# Approximate values from a learned model for possibly hypothetical materials (not first-principles results)

* Zr$_{2}$Cr$_{2}$Si$_{3}$P$_{3}$Se$_{11}$ (#111): ML-r2SCAN+rVV10 Re(ε) at 633 nm 10.2
* Ti$_{3}$Nb$_{10}$N$_{7}$ (#167): ML-DFT-r2SCAN Re(ε) at 633 nm 0.1
* Ni$_{5}$N$_{3}$Si$_{2}$ (#63): ML-DFT-r2SCAN Re(ε) at 633 nm 1.6
* Sc$_{3}$GaAl$_{3}$Sn$_{2}$ (#191): ML-DFT-r2SCAN Re(ε) at 633 nm 0.3
* CaYAl$_{2}$ (#225): ML-DFT-r2SCAN Re(ε) at 633 nm 4.6
* Ho3Pd4Sn4 (Immm): ML-DFT-r2SCAN Re(ε) at 633 nm 2.4
* Au$_{4}$In$_{3}$Sn (#139): ML-DFT-r2SCAN Re(ε) at 633 nm -31.2
* Y$_{2}$RuZn$_{4}$Si$_{2}$ (#139): ML-DFT-r2SCAN Re(ε) at 633 nm 2.9